{"formula": "Sr3AlSb3", "sg": "Cmce", "case": "Si on Sb's site", "xc": "ML-r2SCAN+rVV10 with HSE06 band edges", "remark": "further charges may be stable", "transition level above valence band (+1/0) [eV]": 0.01}
{"formula": "VZn2N3", "sg": "Cmc21", "case": "H_i", "xc": "ML-hybrid DFT (HSE06)", "remark": "further charges may be stable", "transition level above valence band (+1/0) [eV]": 2.08}